{"compound": "KFePaO5", "space_group": "C2/c", "method": "ML-r²SCAN+U shifted to the HSE06 gap", "predicted offset of the absorption onset above the band gap [eV]": 0.107}
{"compound": "Dy3MgAlS7", "space_group": "P6_3", "method": "ML-r²SCAN+rVV10 shifted to the HSE06 gap", "remark": "4f levels left out", "predicted offset of the absorption onset above the band gap [eV]": 0.276}
{"compound": "CuAlP2Se6", "space_group": "C2", "method": "ML-r²SCAN+rVV10 shifted to the HSE06 gap", "predicted offset of the absorption onset above the band gap [eV]": 0.353}
{"compound": "RbPuH2Cl8", "space_group": "P-1", "method": "ML-r²SCAN+rVV10 shifted to the HSE06 gap", "predicted offset of the absorption onset above the band gap [eV]": 0.129}
{"compound": "WAl2Sb2(PO4)6", "space_group": "R-3", "method": "ML-r²SCAN+U shifted to the HSE06 gap", "predicted offset of the absorption onset above the band gap [eV]": 0.125}
{"compound": "LaYNi4SbPO12", "space_group": "P-1", "method": "ML-r²SCAN+U shifted to the HSE06 gap", "predicted offset of the absorption onset above the band gap [eV]": 0.269}
{"compound": "Pt(NLi3)2(OLi)2Cl2", "space_group": "P21/m", "method": "ML-r²SCAN+rVV10 shifted to the HSE06 gap", "predicted offset of the absorption onset above the band gap [eV]": 0.181}
{"compound": "Zr2Zn3Ag4TeSe8", "space_group": "P2_1", "method": "ML-r²SCAN shifted to the HSE06 gap", "predicted offset of the absorption onset above the band gap [eV]": 0.255}
{"compound": "LiHf2N3", "space_group": "Immm", "method": "ML-r²SCAN shifted to the HSE06 gap", "predicted offset of the absorption onset above the band gap [eV]": 0.897}
{"compound": "Ti7Be7Pd7S29", "space_group": "P-1", "method": "ML-r²SCAN shifted to the HSE06 gap", "predicted offset of the absorption onset above the band gap [eV]": 0.117}
{"compound": "CePaN2Te", "space_group": "I4mm", "method": "ML-r²SCAN shifted to the HSE06 gap", "predicted offset of the absorption onset above the band gap [eV]": 0.057}
{"compound": "ScSb3S6", "space_group": "Pbam", "method": "ML-r²SCAN+rVV10 shifted to the HSE06 gap", "predicted offset of the absorption onset above the band gap [eV]": 0.282}
{"compound": "La3InSe6", "space_group": "Cmc2_1", "method": "ML-r²SCAN+rVV10 shifted to the HSE06 gap", "predicted offset of the absorption onset above the band gap [eV]": 0.191}
{"compound": "Ga2B2As3P", "space_group": "C2", "method": "ML-r²SCAN shifted to the HSE06 gap", "predicted offset of the absorption onset above the band gap [eV]": 0.978}
{"compound": "ordered K0.5Rb1.5TlSb", "space_group": "Fm-3m", "method": "ML-r²SCAN shifted to the HSE06 gap+SOC", "predicted offset of the absorption onset above the band gap [eV]": 0.110}
{"compound": "Y3BiSe6", "space_group": "R-3", "method": "ML-r²SCAN+rVV10 shifted to the HSE06 gap", "predicted offset of the absorption onset above the band gap [eV]": 0.130}
{"compound": "Li3AgH4", "space_group": "Pmn2_1", "method": "ML-r²SCAN shifted to the HSE06 gap", "predicted offset of the absorption onset above the band gap [eV]": 0.469}
{"compound": "LiU2HCl2O6", "space_group": "Imma", "method": "ML-r²SCAN+rVV10 shifted to the HSE06 gap", "predicted offset of the absorption onset above the band gap [eV]": 0.210}
{"compound": "ordered Mg0.5Cd0.5Po", "space_group": "R3m", "method": "ML-r²SCAN+rVV10 shifted to the HSE06 gap", "predicted offset of the absorption onset above the band gap [eV]": 0.048}
{"compound": "GdZr6TaO16", "space_group": "I-4m2", "method": "ML-r²SCAN shifted to the HSE06 gap", "predicted offset of the absorption onset above the band gap [eV]": 0.255}
{"compound": "MgTi4Ni3O12", "space_group": "Cmc2_1", "method": "ML-r²SCAN shifted to the HSE06 gap", "predicted offset of the absorption onset above the band gap [eV]": 0.106}
{"compound": "SrTiNpO6", "space_group": "P-31c", "method": "ML-r²SCAN shifted to the HSE06 gap", "predicted offset of the absorption onset above the band gap [eV]": 0.142}
{"compound": "Rb2Be(N3)4", "space_group": "Pca2_1", "method": "ML-r²SCAN shifted to the HSE06 gap", "predicted offset of the absorption onset above the band gap [eV]": 0.050}
{"compound": "ordered Ba1.5Ca1.5Th2TiP3N3", "space_group": "C2/m", "method": "ML-r²SCAN+rVV10 shifted to the HSE06 gap", "predicted offset of the absorption onset above the band gap [eV]": 0.309}